Surrogate-model predictions for real and hypothetical materials

According to ML-r2SCAN+rVV10, Ca10Bi4O3 (I4/mmm) has a ħω_p (max) of 2.64 eV.

At the ML-r2SCAN+rVV10 level, Rb₇TbI₇Br (C222₁, #20) shows a bulk modulus of elasticity of 11 GPa.

At the ML-r²SCAN level, YScCu (P6̄2m, #189) shows a root mean square (RMS) electron velocity on the Fermi surface of 2.31 ×10⁵ m/s.

At the ML-r²SCAN level, Zr₃Co₃Si (C2/m, #12) shows a mean atomic volume of 15.9 Å^3/atom.

At the ML-r2SCAN+U level, Cr₂HfO₅ (Cmcm, #63) shows a phonon band centre of 399 cm-1.

At the ML-r²SCAN level, Au₂Zn₃Mo₃ (C2/m, #12) shows an absorptive part ε2 of the complex permittivity for 633 nm light of 30.6.

According to ML-HSE06, Ge-site vanadium in Y₃CuGeSe₇ (P6₃, #173) (remark: further charges may be stable) has an acceptor level (0/-) below Ec of 1.22 eV.

According to ML-r²SCAN, Sc₄CoAl₃ (Pmmm, #47) has a root mean square (RMS) electron velocity on the Fermi surface of 3.88 ×10⁵ m/s.

According to ML-r²SCAN, Cu₄Au₄Al₃ (I4/mmm, #139) has an imaginary part of the dielectric constant due to interband transitions at 2 eV of 12.1.

According to ML-PBEsol, Y5B2O2 (Imma) has a mean atomic volume of 17.6 Å^3/atom.

According to ML-r²SCAN, LaPt₄As₂ (P4₂/mnm, #136) has a θD of 225 K.

At the ML-r2SCAN+rVV10 and r2SCAN level, ordered In₀.₈₇₅Ga₀.₁₂₅As (F4̄3m, #216) shows a maximum shear piezoelectric charge constant of 1.93 pC/N.